Properties predicted by machine learning for possibly hypothetical materials.

With ML-DFT (r2SCAN), we obtain for a neutral vacant Cu site in Sr$_8$Cu$_2$P$_5$C$_3$Se$_4$ (P$\bar{3}$m1) a total magnetic moment change ΔM upon vacancy formation of 0.005 Bohr magnetons.